Note: every value here is a machine-learned estimate of the named method's result; none was calculated or measured. Some random noise has been added.

Our ML-predicted r2SCAN+rVV10 estimate of the impurity-modified work of separation for MnP-type NiGe(111) covered first with S impurities at 1.2e15 cm⁻² and then with Cu(111) (remark: this method has passed no lab check, and failed one on pairs that react) is 1.3 J/m^2.
The entry for a film of Pd(111) on spinel-type MgAl$_{2}$O$_{4}$(001) with Cl impurities at 1.4e15 cm⁻² at the interface (remark: this method failed a lab check: a work of adhesion's change between two substrates) records the ML-predicted r2SCAN+rVV10 relaxed adhesion energy (work per area to split the interface, minimized over which surface keeps the impurity) as 0.28 J/m^2.
The work of adhesion (energy per area to part the interface into relaxed surfaces, leaving the impurity where the energy is lower) that ML-predicted DFT-r2SCAN assigns to an overlayer of Ru(0001) on fluorite-type SrF$_{2}$(110) with 1.2e15 atoms/cm² of O at the buried interface (remark: not checked against measurements) is 0.3 J/m^2.
Evaluating the work of separation (relaxed, with the impurity staying on whichever surface gives the lower energy) for Os(0001) on rhenium diboride-type ReB$_{2}$(11$\bar{2}$0) with S at 13.4 atoms per nm² between them (remark: this method has passed no lab check, and failed one on pairs that react) with ML-predicted r2SCAN+rVV10 gives 3.1 J/m^2.
If ML-predicted DFT-r2SCAN is used for Pt(001) deposited over an amount of Cl equivalent to 1 ML on delafossite-type PtCoO$_{2}$(11$\bar{2}$0) (remark: not checked against measurements), the resulting film-substrate work of separation (including relaxation, with the impurity remaining on the surface where it is more stable) is 1.47 J/m^2.
The ML-predicted r2SCAN+rVV10 data give the work of separation after relaxation for the CuPd(110)/Sr-terminated cubic perovskite-type SrVO$_{3}$(001) stack with 13.7 S atoms per square nanometre between the layers (remark: this method has passed no lab check, and failed one on pairs that react) as 1.05 J/m^2.
According to ML-predicted DFT-r2SCAN, the relaxed adhesion energy (work per area to split the interface, minimized over which surface keeps the impurity) for Ag(111) in contact with Hf-terminated aluminium diboride-type HfB$_{2}$(0001) across an interface containing 0.44 ML of Cl (remark: not checked against measurements) equals 0.07 J/m^2.
When the Ag(111)/TaN(001) (rock salt type) stack with O at an areal density of 12.3 nm^-2 between the layers (remark: not checked against measurements) is treated with ML-predicted DFT-r2SCAN, the separation energy per unit area (after relaxation, impurity kept on the side that minimizes the energy) is 0.1 J/m^2.
ML-predicted r2SCAN+rVV10 | a layer of Al(111) on a substrate of rutile-type SnO$_{2}$(110) with N at a dose of 1.3e15 cm^-2 sandwiched between them (remark: this method failed a lab check: a work of adhesion's change between two substrates) | work of separation after relaxation | 3.1 J/m^2
The relaxed adhesion energy (work per area to split the interface, minimized over which surface keeps the impurity) that ML-predicted DFT-r2SCAN assigns to an overlayer of Ir(111) on M′-fergusonite-type YTaO$_{4}$(010) with 5.0e14 atoms/cm² of F at the buried interface (remark: not checked against measurements) is about 1.2 J/m^2.
The ML-predicted DFT-r2SCAN film-substrate work of separation (including relaxation, with the impurity remaining on the surface where it is more stable) for Ag(111) bonded to orthorhombic perovskite-type LaScO$_{3}$(001) with Al at an areal density of 3.6 nm^-2 in between (remark: not checked against measurements) is 0.8 J/m^2.
Estimated impurity-modified work of separation for the CoAl(110)-on-rhombohedral MoB2-type MoB$_{2}$(01$\bar{1}$2) interface carrying C at 0.17 monolayer coverage (remark: this method has passed no lab check, and failed one on pairs that react) (ML-predicted r2SCAN+rVV10): 3.88 J/m^2.
For a film of Sn(100) on Ta-terminated aluminium diboride-type TaB$_{2}$(0001) with N at a dose of 8.1e14 cm^-2 at the interface (remark: not checked against measurements), the work of separation (relaxed, with the impurity staying on whichever surface gives the lower energy) expected from ML-predicted DFT-r2SCAN is 0.6 J/m^2.
The value we adopt for the ML-predicted DFT-r2SCAN interfacial work of separation (both surfaces relaxed, impurity retained by the one that binds it more strongly) of Ir(111) deposited over 11.0 S atoms per square nanometre on TiO$_{2}$(101) (rutile type) (remark: not checked against measurements) is 0.0 J/m^2.
For Sc(0001)/ζ-Fe2N-type W$_{2}$C(111) with O at a coverage of 1.14 ML between film and substrate (remark: not checked against measurements), we find the ML-predicted DFT-r2SCAN interfacial work of separation (both surfaces relaxed, impurity retained by the one that binds it more strongly) to be about 2.01 J/m^2.
Question: For TiO$_{2}$(110) (rutile type) coated with Rh(001), with C at an areal density of 9.8 nm^-2 at the boundary (remark: this method failed a lab check: a work of adhesion's change between two substrates), what is the work of separation after relaxation in ML-predicted r2SCAN+rVV10? Answer: 1.3 J/m^2.
This section concerns a layer of Be(0001) on a substrate of B-terminated aluminium diboride-type NbB$_{2}$(0001) with an amount of H equivalent to 0.62 ML sandwiched between them (remark: not checked against measurements), whose relaxed separation work in ML-predicted DFT-r2SCAN is 0.1 J/m^2.
The table lists the ML-predicted DFT-r2SCAN relaxed film-substrate work of separation for the Ba(110)/N-terminated antiperovskite-type Ti$_{3}$AlN(001) interface with 5.9 Al atoms per square nanometre (remark: not checked against measurements) as 1.56 J/m^2.
